Properties predicted by machine learning for possibly hypothetical materials

Calculations on Ni at the Ta position in gamma-TaON with ML-r²SCAN with HSE06 band edges (remark: further charges may be stable) yield a (+1/0) level relative to the valence band maximum of 0.7 eV.